Formula & Space group & Case & Theory & Remark & Result \\
\hline
amorphous Si90Sr6Ti4 oxide & - & - & ML-r²SCAN & a learned potential made the glass & predicted gap with tail states 3.63 eV \\
Zr9S2(001) (I4_1/amd)/BeSe(110) (F-43m) interface & - & - & ML-r²SCAN+rVV10 with HSE06 band edges & this method failed a lab check & electron barrier 1.17 eV \\
AlZrSe & P4/nmm & - & ML-r²SCAN+rVV10 & - & bulk modulus 105 GPa \\
monolayer MoSSe (Se side down) on NbN(100) & - & - & ML-r²SCAN+rVV10 & - & unrelaxed work of separation 0.95 J/m² \\
Zn(10-10)–monolayer GaS interface & - & - & ML-r²SCAN+rVV10 & - & unrelaxed work of separation 0.31 J/m² \\
Tc(0001) (P6_3/mmc)/PtAl(100) (P2_13) stack & - & - & ML-r²SCAN+rVV10 & this method failed a lab check & work of separation 3.64 J/m² \\
YCu3Ge2 & Pmmn & (122) surface & ML-RPBE & - & surface energy 0.89 J/m² \\
hafnium titanate (HfTiO4) & I4_1/a & substitutional niobium on the hafnium site & ML-DD-RSH-CAM & further charges may be stable & transition level above valence band (+1/0) 3.78 eV \\
gadolinium calcium oxyborate (Ca4GdO(BO3)3) & Cm & (100) facet, from the bulk band edges & ML-r²SCAN & - & ionization potential 5.64 eV \\
YRhSi2 & Cmcm & vacancy-mediated silicon self-diffusion, path: the easiest & ML-r²SCAN on a learned potential's paths & - & migration barrier 1.22 eV \\
Al24Ni7Pd & P-1 & - & ML-r²SCAN+rVV10 & - & plasma frequency 3.97 eV \\
Cu(111) on LaInO3(010) (orthorhombic perovskite structure) & - & - & ML-r²SCAN+rVV10 with HSE06 band edges & - & electron barrier 2.10 eV \\